InAs₁₋ₓSbₓ (x = 0.0625)/Al₀.₆₂₅Ga₀.₃₇₅As₀.₅Sb₀.₅ heterojunction grown on GaSb(001) | ML-HSE06 + spin-orbit coupling (remark: this method failed a lab check) | band offset VBM(InAs₀.₉₃₇₅Sb₀.₀₆₂₅) − VBM(Al₀.₆₂₅Ga₀.₃₇₅As₀.₅Sb₀.₅): -0.12 eV
In0.75Ga0.25As/In0.625Ga0.375P on InP(001) | ML-HSE06 + spin-orbit coupling (remark: this method failed a lab check) | band offset VBM(In₀.₇₅Ga₀.₂₅As) − VBM(In₀.₆₂₅Ga₀.₃₇₅P): 0.36 eV
AlₓGa₁₋ₓP (x = 0.9375)/In₀.₁₂₅Ga₀.₈₇₅As₀.₂₅P₀.₇₅ heterojunction grown on GaAs(001) | ML-HSE06 + spin-orbit coupling (remark: this method failed a lab check) | band offset VBM(Al₀.₉₃₇₅Ga₀.₀₆₂₅P) − VBM(In₀.₁₂₅Ga₀.₈₇₅As₀.₂₅P₀.₇₅): -0.61 eV
In0.75Ga0.25As0.4375P0.5625/GaAs on In0.75Al0.25As(001) | ML-HSE06 + spin-orbit coupling (remark: this method failed a lab check) | band offset VBM(In₀.₇₅Ga₀.₂₅As₀.₄₃₇₅P₀.₅₆₂₅) − VBM(GaAs): -0.36 eV
InₓAl₁₋ₓAs (x = 0.5625)/InₓAl₁₋ₓAs (x = 0.625) heterojunction grown on InP(001) | ML-HSE06 + spin-orbit coupling (remark: this method failed a lab check) | band offset VBM(In₀.₅₆₂₅Al₀.₄₃₇₅As) − VBM(In₀.₆₂₅Al₀.₃₇₅As): -0.06 eV
Si₁₋ₓGeₓ (x = 0.03125)/Si₁₋ₓGeₓ (x = 0.59375) heterojunction grown on Si₀.₅Ge₀.₅(110) | ML-HSE06 + spin-orbit coupling (remark: this method failed a lab check) | band offset VBM(Si₀.₉₆₈₇₅Ge₀.₀₃₁₂₅) − VBM(Si₀.₄₀₆₂₅Ge₀.₅₉₃₇₅): -0.37 eV
InₓGa₁₋ₓAs (x = 0.125)/InₓGa₁₋ₓAs (x = 0.75) heterojunction grown on GaAs(001) | ML-HSE06 + spin-orbit coupling (remark: this method failed a lab check) | band offset VBM(In₀.₁₂₅Ga₀.₈₇₅As) − VBM(In₀.₇₅Ga₀.₂₅As): -0.21 eV
GaAs/AlAs₁₋ₓPₓ (x = 0.5) heterojunction grown on InP(001) | ML-HSE06 + spin-orbit coupling (remark: this method failed a lab check) | band offset VBM(GaAs) − VBM(AlAs₀.₅P₀.₅): 0.67 eV
Si₁₋ₓGeₓ (x = 0.28125)/GaAs heterojunction grown on GaAs(110) | ML-HSE06 + spin-orbit coupling (remark: this method failed a lab check) | band offset VBM(Si₀.₇₁₈₇₅Ge₀.₂₈₁₂₅) − VBM(GaAs): 0.12 eV
InP₁₋ₓSbₓ (x = 0.1875)/In₀.₅Al₀.₅P₀.₅Sb₀.₅ heterojunction grown on Si(001) | ML-HSE06 + spin-orbit coupling (remark: this method failed a lab check) | band offset VBM(InP₀.₈₁₂₅Sb₀.₁₈₇₅) − VBM(In₀.₅Al₀.₅P₀.₅Sb₀.₅): -0.11 eV
In₀.₁₂₅Al₀.₇₅Ga₀.₁₂₅As/AlP heterojunction grown on GaAs₀.₃₁₂₅P₀.₆₈₇₅(001) | ML-HSE06 + spin-orbit coupling (remark: this method failed a lab check) | band offset VBM(In₀.₁₂₅Al₀.₇₅Ga₀.₁₂₅As) − VBM(AlP): 0.87 eV
GaAs/In₀.₃₁₂₅Al₀.₁₈₇₅Ga₀.₅As heterojunction grown on GaAs₀.₅₆₂₅P₀.₄₃₇₅(001) | ML-HSE06 + spin-orbit coupling (remark: this method failed a lab check) | band offset VBM(GaAs) − VBM(In₀.₃₁₂₅Al₀.₁₈₇₅Ga₀.₅As): -0.03 eV